Machine-learning estimates, not calculations

- D0a Cu₃Al (100)/antifluorite K₂Te (111) stack: ML-predicted r2SCAN+rVV10 (remark: this method failed a lab check: work of separation) work of separation 0.43 J/m²
- Zn (0001) bonded to GaN (112̄0) (wurtzite structure): ML-predicted r2SCAN+rVV10 (remark: this method failed its lab check) work of separation 1.31 J/m²